At the ML-r2SCAN meta-GGA level, amorphous Si54Ba29Na17 oxide (remark: a learned potential made the glass) shows a zero-frequency dielectric constant of 8.6. At the ML-r2SCAN meta-GGA level, Y2OS2 in P21/c shows an average lattice thermal conductivity κL at 300 K without isotope scattering (Boltzmann transport equation, r2SCAN) of 4.1 W/(m·K). At the ML-r2SCAN meta-GGA level, Ta36TlB17C18 in P-6m2 shows a G-modulus of 189 GPa. At the ML-r2SCAN+U+rVV10 level, a (103)-oriented Li₂MoF₆ surface in P4₂/mnm, No. 136 shows a specific surface energy of 0.55 J m-2. At the ML-r2SCAN meta-GGA level, a (101)-oriented KGeNbO₅ surface in Pnma, No. 62 (from the bulk band edges) shows an ionisation energy of 6.52 eV. At the ML-r2SCAN with HSE06 band edges level, Pt2Ga3 on AlP(001) (remark: this method failed a lab check) shows a φBn of 0.86 eV. At the ML-r2SCAN+rVV10 with HSE06 band edges level, face-centered cubic Pt (100) on a hexagonal CdS (101̄0) substrate (remark: this method failed a lab check) shows a φBn of 0.54 eV. According to ML-r2SCAN meta-GGA, a neutral O vacancy defect (Vac_{O}) in ScAsO₃ in Ibca, No. 73 (in the oxygen-rich limit) has a formation energy of 4.15 eV.